Estimates, from a fitted model

# ML-estimated fundamental band gap [eV]; ML-estimated Debye temperature [K]; ML-estimated formation enthalpy per atom [eV/atom]; ML-estimated melting point [K]; ML-estimated bulk modulus [GPa]
Lu0.6Ho0.4VO4 is 3.7, 409, -3.15, 2000, 140
Sr2PSbSe5 is 1.7, 198, -1.12, 1100, 32.1
potassium cesium silver iodide (K0.2Cs0.8Ag2I3) is 3.2, 92.5, -0.80, 650, 10.6
Yb2S1.9Se1.1 is 2.0, 232, -2.08, 1800, 72
copper magnesium sulfide (CuMgS2) is 1.5, 317, -0.92, 1300, 70
SrYNaSe3 is 3.1, 247, -2.04, 1600, 42.0
cesium lutetium mercury telluride (CsLuHgTe3) (Cmcm, No. 63) is 1.7, 123, -1.06, 1200, 20.7
Ti0.7Ni0.3S3 is 0.9, 310, -0.91, 910, 32.8